The (100) surface of Rh4Ga3Sb (space group I4/mmm) was studied in ML-r²SCAN, where its work function equals 4.68 eV.

Hf2Si on H-terminated diamond(110) was studied in ML-r²SCAN, where its interface energy equals 1.23 J/m².

Within an ML model of a dielectric-dependent hybrid+SOC, the junction between β-Al1.5In0.5O3 and β-Al1.25In0.25Ga0.5O3, coherently strained to (010)-oriented β-Ga2O3 (remark: this method failed a lab check) is found to have an electron barrier from the first layer into the second of -0.06 eV.

amorphous Ge46Se30Te24 was studied in ML-r2SCAN+rVV10 (remark: a learned potential made the glass), where its Young's modulus equals 26.9 GPa.

RbCuU2V2O12 (space group P2_1/c) was studied in ML-r²SCAN, where its bulk modulus equals 35.4 GPa.

Mn2TiS4 (space group Pc) was studied in ML-HSE06, where its electronic permittivity equals 9.0.

Within ML-r²SCAN, amorphous SiO2/HfO2 with an oxide layer of 75% Ta and 25% P (remark: a learned potential made the glass; this method failed a lab check; the HfO2 is largely crystalline) is found to have a threshold shift of -0.307 V.

Within ML-r2SCAN+rVV10, P63/mmc CrSb(10-11) on I4/m Ba2CaWO6(112) (remark: this method failed a lab check) is found to have a work of separation of 1.54 J/m².

SiH (space group Fm-3m) was studied in ML-r2SCAN+rVV10, where its predicted band gap equals 1.85 eV.

Within an ML model of a dielectric-dependent hybrid+SOC, the junction between PbHfO3 and Ba0.5Sr0.5Zr0.75Sn0.25O3, coherently strained to (001)-oriented KTaO3 (remark: this method failed a lab check) is found to have an electron barrier from the first layer into the second of 1.87 eV.

a stack of two Cu2I(OH)3 monolayers was studied in ML-r2SCAN+rVV10 (remark: this method failed a lab check), where its work of separation equals 0.606 J/m².

Within ML-r²SCAN, Sr2LuO3(O2) (space group Pmn21) is found to have a formation energy of -2.65 eV per atom.

Within ML-r²SCAN, a-B17Se83 (remark: a learned potential made the glass) is found to have a static dielectric constant of 7.8.

Sn4Zr3GeO16 (space group I-4m2) was studied in ML-HSE06, where its predicted band gap equals 4.37 eV.

Se vacancy in ZnGa2Se4 (space group R-3m) was studied in ML-DD-RSH-CAM (remark: further charges may be stable), where its transition level above valence band (+1/0) equals 0.91 eV.

Within ML-r²SCAN, LiY2TaO6 (space group P2_1/c) (evaluated at temperature T = 300 K) is found to have an isotopically pure lattice thermal conductivity of 2.45 W/(m K).

LiYGe (space group P-62m) was studied in ML-r²SCAN, where its shear modulus equals 53 GPa.

CaPtCu (space group F-43m) was studied in ML-r²SCAN, where its predicted band gap equals 0.00 eV.

Within ML-r²SCAN, Sr3Sc9Ti3Zn2Ni3 (space group P4/mmm) is found to have a predicted band gap of 0.00 eV.

CaPbI4 (space group C2/m) was studied in ML-r2SCAN+rVV10, where its formation energy equals -1.29 eV per atom.

Within ML-r2SCAN+rVV10 with HSE06 band edges, Sn(100) on top of wolframite-type ZnWO4(010) is found to have an electron barrier of 0.56 eV.

an orthorhombic BaI2(100)/tetragonal Zr3GeO8(001) junction was studied in ML-r2SCAN+rVV10 with HSE06 band edges, where its valence offset (film less substrate) equals 2.11 eV.

Within ML-r²SCAN, CaAl2Au4Ge (space group R-3m) is found to have a plasma frequency of 5.35 eV.

a-(ZnO)0.71(Lu2O3)0.174(B2O3)0.116 was studied in ML-r²SCAN (remark: a learned potential made the glass), where its static dielectric constant equals 12.2.

Within ML-r2SCAN+rVV10, Ni20Hf7 (space group R-3) is found to have a bulk modulus of 203 GPa.

NiAl(110) on Al-ended Ti2AlC(0001) (211 MAX structure) was studied in ML-r2SCAN+rVV10 (remark: this method failed a lab check), where its work of separation equals 2.91 J/m².

Within ML-r2SCAN on a learned potential's paths, Li migration by the vacancy mechanism in RbLi6NbO6 (space group R-3m) (charge: 2, path: the easiest) is found to have a migration barrier of 0.74 eV.

Within ML-r²SCAN, the (001) face of RhIrPt (space group P4/nmm) is found to have a work function of 5.49 eV.

Nitrogen at the selenium position (NSe) in AgGaTeSe (space group Cc) was studied in ML-HSE06 (remark: further charges may be stable), where its transition level above valence band (0/-1) equals 0.03 eV.

a-Ga13Sb11Te76 was studied in ML-r2SCAN+D3 (remark: a learned potential made the glass), where its predicted gap without tail states equals 0.92 eV.

Within ML-r2SCAN+rVV10, hexagonal Sr(0001) deposited on orthorhombic Zn2SnO4(010) [spinel (110)] (remark: this method failed a lab check) is found to have a work of separation of 3.42 J/m².

The (11-20) surface of CdAl4As4Se (space group R3m) was studied in ML-r2SCAN+rVV10, where its ionization potential equals 5.67 eV.